Estimated by a model fitted to DFT

At the ML-HSE level, Be on Al's site next to La on Al's site in alpha-Al2O3 (space group R-3c) (remark: shallow levels aren't counted) shows a (0/+) thermodynamic transition level above the valence band edge of 1.2 eV. At the ML-HSE level, a defect pair of Sn on the Hf site and Ti on the Hf site in hafnium oxide HfO₂ (space group Pca2₁) (remark: shallow levels aren't counted) shows a (−/0) thermodynamic transition level above the valence band edge of 3.75 eV. At the estimated HSE level, a defect pair of Li on the Al site and the Fe interstitial in wurtzite AlN (space group P6₃mc) (remark: shallow levels aren't counted) shows a (0/+) thermodynamic transition level above the valence band edge of 1.38 eV. According to estimated HSE, Mo on Zr's site next to Nb on Zr's site in monoclinic ZrO2 (space group P21/c) (remark: shallow levels aren't counted) has a (2−/−) thermodynamic transition level above the valence band edge of 4.7 eV.